rubidium barium phosphate (P2_1/m) by ML-DFT (r2SCAN) -> energy separation to the next conduction band 1.01 eV